Surrogate-model predictions

Task: estimate the ML-predicted hybrid DFT (HSE06) result for an In_Hf-Y_Hf pair in monoclinic hafnium(IV) oxide.
Answer: pair binding energy (> 0 is attractive) for In_Hf^{•} + Y_Hf^{×} ⇌ (In_Hf-Y_Hf)^{•} 0.99 eV

Q: What does ML-hybrid DFT (HSE06) give for a B_C-Cu_Si pair in 4H-carborundum in No. 186?
A: The pair binding energy (> 0 is attractive) for neutral defects is 1.55 eV.